Estimates, from a fitted model

Columns: ML-estimated electron affinity [eV]; ML-estimated Debye temperature Θ_D [K]
Na₂Si | 2.0 326
Pd0.95Pt0.05Cl2 | 5.5 155
SbP₂H₁₈Cs₆Cl₃ | 1.2 157
Zn0.84Sn1.16N2 | 4.6 433
ZrSc₃Ag₃S₈ | 3.9 286
SnH₅CN₂F₃ | 2.6 238
Cs₂AgBiBr₅.₆I₀.₄ | 3.7 135
ErInAg₂Se₄ | 4.6 181
iron(III) selenide (Fe₂Se₃) | 4.3 214
CsBeAsSe3 | 2.4 158
MgHg(SCN)4 | 3.2 182
Ti₁.₀₂Pt₀.₀₃S₁.₉₇ | 5.8 329
Rb₂Tb₂FeSe₅ | 3.1 188
Mg₃Sb₄Te₉ | 4.2 192
SrAg₂GeSe₄ (space group P3₁) | 4.3 177
SrCrTe2Se4 | 4.4 175
Zn₀.₈Sn₁.₂N₂ | 4.7 432
Fe₀.₇Sn₃.₃P₂.₆₅ | 4.1 300
K₉EuFeSb₃As₂ | 2.0 167
SnH6Br3NO | 3.1 177
CH5P2SnCl3 | 3.3 191
manganese(VI) oxide (MnO₃) | 6.2 296
K₃Er₂Sb₃ | 2.0 178
BaSe₀.₇₅S₀.₂₅ | 2.1 211